crystal & space group & system & method & surface energy [J/m²] \\
\hline
Zn3PdN3 & Cmcm & (010) surface & ML-r2SCAN & 0.70 \\
Hf$_{8}$Ta$_{8}$SnB$_{7}$ (10$\bar{1}$1) & P3m1 & - & ML-r2SCAN & 2.65 \\
Ac$_{2}$AgIn (321) & Fm$\bar{3}$m & - & ML-PBEsol & 0.82 \\
AgZnCrSe3 & Cm & (001) surface & ML-r2SCAN & 0.40 \\
NdAsO3 & P21/m & (001) surface & ML-r²SCAN+rVV10 & 0.69 \\
As$_{4}$Se$_{3}$ (10$\bar{1}$0) & P$\bar{3}$1m & - & ML-r2SCAN & 0.21 \\
Y4IrTe & Pnma & (203) surface & ML-r2SCAN & 0.89 \\
HoCuIn (10$\bar{1}$0) & P$\bar{6}$2m & - & ML-r2SCAN & 1.42 \\